# Neural-network predictions for known or invented materials (not simulated directly)

[ML-r2SCAN] tetragonal Sr₂BaGe₂O₇ (P4̄2₁m): maximum d33 over all directions = 0.9 pC/N
[ML-r2SCAN] tetragonal Nb₄Ir₅Sb₅ (I4̄): maximum d33 over all directions = 3.4 pC/N
[ML-r2SCAN+rVV10 and r2SCAN] cubic Zn₃BeSe₄ (P4̄3m): maximum d33 over all directions = 0.4 pC/N
[ML-r2SCAN+rVV10 and r2SCAN] tetragonal Ag₆VNbO₈ (P4̄m2): maximum d33 over all directions = 6.5 pC/N
[ML-r2SCAN] orthorhombic K₂BaSe₂ (P2₁2₁2₁): maximum d33 over all directions = 3.8 pC/N
[ML-r2SCAN] tetragonal ZnAl₂GeN₄ (I4̄2m): maximum d33 over all directions = 1.3 pC/N
[ML-r2SCAN] rhombohedral RbAsO₃ (R3m): maximum d33 over all directions = 14.6 pC/N
[ML-r2SCAN] Cs3Nb3O6(BO3)2 (P31m): maximum d33 over all directions = 39.4 pC/N